Calculated results with some random noise added

According to approximate HSE06, tin in place of one silicon atom paired with interstitial hydrogen in silicon has a pair binding energy for a Fermi level at the valence band's top of -0.17 eV.
At the approximate HSE06 level, In substituting for Ga with the Mg_Ga substitutional defect as its nearest neighbour in β-Ga2O3 shows an equilibrium binding energy at mid-gap of -0.23 eV.
According to approximate HSE06, the O_P-Te_P complex in cubic GaP (remark: the host may rearrange around O_P–Te_P(0)) has an energy released by the reaction O_P(-1) + Te_P(+1) → O_P–Te_P(0) of 0.96 eV.
At the approximate HSE06 level, N on the O site next to a H atom at an interstitial site in orthorhombic Si2N2O shows a binding energy of the pair in charge state 0 of 3.28 eV.
According to approximate HSE06, the nearest-neighbour configuration of the Zn-on-Ga substitution and substitutional Ca on the Ga site in wurtzite GaN (remark: the host may rearrange around Ca_Ga–Zn_Ga(+1)) has a pair binding energy (Ca_Ga(+1) + Zn_Ga(0) → Ca_Ga–Zn_Ga(+1)) of 0.67 eV.
At the approximate HSE06 level, the C_O-Ti_Hf complex in HfO2 [Pca21] (remark: the host may rearrange around C_O–Ti_Hf(+4); the host may rearrange around C_O(+4)) shows a binding energy of the pair in charge state +4 of 1.55 eV.
At the approximate HSE06 level, substitutional N on the C site next to a single Si vacancy in 3C-SiC (remark: v_Si can rearrange into a lower defect) shows a charge-conserving binding energy for N_C(+1) + v_Si(-1) + e⁻ → N_C–v_Si(-1) of 2.71 eV.
According to approximate HSE06, aluminum replacing a silicon atom next to hafnium replacing a silicon atom in α-quartz SiO2 [P3221] has a pair binding energy (Al_Si(-1) + Hf_Si(0) → Al_Si–Hf_Si(-1)) of -0.17 eV.